{"compound": "ZnxCd1−xSe (x = 0.1875)–InxGa1−xAs (x = 0.625) heterointerface, (001) orientation, at the in-plane lattice constant of GaP", "method": "ML-HSE06 + spin-orbit coupling", "remark": "this method failed a lab check", "valence band offset E_v(Zn0.1875Cd0.8125Se) − E_v(In0.625Ga0.375As) [eV]": -0.86}
{"compound": "In0.125Al0.375Ga0.5As0.625P0.375–GaAs1−xSbx (x = 0.4375) heterointerface, (001) orientation, at the in-plane lattice constant of Zn0.3125Cd0.6875Se", "method": "ML-HSE06 + spin-orbit coupling", "remark": "this method failed a lab check", "valence band offset E_v(In0.125Al0.375Ga0.5As0.625P0.375) − E_v(GaAs0.5625Sb0.4375) [eV]": -0.51}
{"compound": "InxAl1−xAs (x = 0.1875)–In0.375Al0.625As0.6875Sb0.3125 heterointerface, (001) orientation, at the in-plane lattice constant of GaAs", "method": "ML-HSE06 + spin-orbit coupling", "remark": "this method failed a lab check", "valence band offset E_v(In0.1875Al0.8125As) − E_v(In0.375Al0.625As0.6875Sb0.3125) [eV]": -0.74}
{"compound": "InxGa1−xAs (x = 0.6875)–In0.125Al0.125Ga0.75As0.9375Sb0.0625 heterointerface, (001) orientation, at the in-plane lattice constant of GaAs", "method": "ML-HSE06 + spin-orbit coupling", "remark": "this method failed a lab check", "valence band offset E_v(In0.6875Ga0.3125As) − E_v(In0.125Al0.125Ga0.75As0.9375Sb0.0625) [eV]": 0.14}
{"compound": "Si1−xSnx (x = 0.03125)–Si1−xGex (x = 0.75) heterointerface, (001) orientation, at the in-plane lattice constant of GaAs", "method": "ML-HSE06 + spin-orbit coupling", "remark": "this method failed a lab check", "valence band offset E_v(Si0.96875Sn0.03125) − E_v(Si0.25Ge0.75) [eV]": -0.35}
{"compound": "In0.1875Al0.625Ga0.1875As–HgxCd1−xSe (x = 0.625) heterointerface, (001) orientation, at the in-plane lattice constant of InP", "method": "ML-HSE06 + spin-orbit coupling", "remark": "this method failed a lab check", "valence band offset E_v(In0.1875Al0.625Ga0.1875As) − E_v(Hg0.625Cd0.375Se) [eV]": 0.01}
{"compound": "Zn0.8125Mg0.1875Se/Ge on GaAs(001)", "method": "ML-HSE06 + spin-orbit coupling", "remark": "this method failed a lab check", "valence band offset E_v(Zn0.8125Mg0.1875Se) − E_v(Ge) [eV]": -1.64}
{"compound": "In0.875Al0.125As0.4375Sb0.5625–AlxGa1−xAs (x = 0.8125) heterointerface, (001) orientation, at the in-plane lattice constant of In0.25Al0.75Sb", "method": "ML-HSE06 + spin-orbit coupling", "remark": "this method failed a lab check", "valence band offset E_v(In0.875Al0.125As0.4375Sb0.5625) − E_v(Al0.8125Ga0.1875As) [eV]": 0.31}